Compound  Symmetry  Functional  Mean interband ε2 from 800 to 2500 nm
ZrCo4Pd  F-43m, #216  ML-r2SCAN  55
Mn2Cu3Zn  P6_3/mmc, #194  ML-r2SCAN  47
La4Ni2Hf  C2/m, #12  ML-r2SCAN  49
Nb12RuAu3  Pmmm  ML-r2SCAN  72
Ag3BaNa2  I4/mmm  ML-r2SCAN  27
S3Ru2In3  P-62m, #189  ML-r2SCAN  20
YZr2V  P4mm, #99  ML-r2SCAN  43
Mg2Sc4Ti2Al3Ag4  Pm, #6  ML-r2SCAN  39
BaCu2P4  I4/mmm, #139  ML-r2SCAN  12
Sr2AlIn2Si3Ag8  Pmm2, #25  ML-r2SCAN  31
Sc5Zr4Ga  P4/mmm, #123  ML-r2SCAN  43
YSc2PdC  F-43m, #216  ML-r2SCAN  20
Y2Co5Zn5  Pmmm  ML-r2SCAN  40
LaMgPt2Ge2  P-3m1  ML-r2SCAN  22
Mg3Ga  R-3m  ML-r2SCAN  59
Ca6O5F  C2/m, #12  ML-r2SCAN  0
Nb2Fe9Ni3P7  Pm  ML-r2SCAN  42
Nd3Rh2Ge4  C2/m, #12  ML-r2SCAN  32
Y2IrCu3Sn4  P-4m2, #115  ML-r2SCAN  34
BaYPt2P2  P-3m1, #164  ML-r2SCAN  20
Zn4GaCo7Pt36  I4/mmm  ML-r2SCAN  64
Mn4CuAl5  P4/mmm  ML-r2SCAN  39
BaGa9Ag2  R-3m, #166  ML-r2SCAN  72
Pd7HfTa2  I4/mmm  ML-r2SCAN  18